# Predictions of a model fitted to DFT for materials that may not exist

Calculations on the (010) surface of VZr3N (Pmn21) with ML-RPBE yield a DFT-RPBE adsorption energy E<sub>ads</sub> of H of -0.97 eV. Calculations on I4 K10 O3 (#139) with ML-r2SCAN yield a conduction-band effective mass of 0.39 mₑ. Calculations on the (11-1) surface of Ge2Nb2O7 (C2/m) (from the bulk band edges) with ML-r2SCAN yield an E<sub>vac</sub> − E<sub>VBM</sub> of 6.64 eV. Calculations on amorphous La61Te23Ga9Ti7 oxide with ML-r2SCAN+rVV10 (remark: a learned potential made the glass) yield a dens. of 5.83 g/cc. With ML-r2SCAN+rVV10, we obtain for a La(111) coating on C49-type TiSi<sub>2</sub>(111) (remark: this method failed a lab check) an ideal work of separation (W<sub>sep</sub>) of 2.76 J/m². With ML-r2SCAN, we obtain for Li2 O6 Pd1 Ti1 (#204) a bulk modulus B of 147 GPa. With ML-r2SCAN, we obtain for Cd2 Mg1 O3 (#4) a predicted energy band gap of 1.06 eV. With ML-r2SCAN+rVV10, we obtain for AgGaSnSiP4 (I-4) (at 300 K) a κ<sub>lat</sub> without phonon-isotope scattering of 9.6 W/(m K).